Machine-learning estimates for real and hypothetical materials

When a TaN(10-10) [P-6m2]/rhombohedral BaTiO3(11-20) stack, fit 2 is calculated with ML-r²SCAN+rVV10 (remark: this method failed a lab check), the work of separation per unit area is 1.0 J/m2.

We ran ML-r²SCAN+rVV10 on a rhombohedral Ba2BiSbO6(11-20)/orthorhombic Ta3N5(110) stack (remark: this method failed a lab check) and found that its work of separation per unit area is 1.6 J/m2.